Estimates, from a fitted model

Ta0.31W0.69 is known to have a room-temperature ML-estimated stiffness coefficient C11 of 453 GPa.
As a reference point, Al0.76Y0.24N has an ML-estimated fundamental band gap of 4.37 electronvolts.
Sr6TmP7O25; ML-estimated band gap; 8.0 eV
What's the ML-estimated volume per atom of K2NaAlP2? It's 26 Å³ per atom.
Actually the ML-estimated elastic stiffness c_12 of SmZn4O3 is 77 GPa.
Keep in mind that the ML-estimated volume per atom of Ba2NiSO6 is 13.2 Å³.
Properties of InO6SbSr1.2Ba0.8
ML-estimated band gap: 3.42 electronvolts
For ZrH5O5F3, the room-temperature ML-estimated bandgap is 6.4 eV.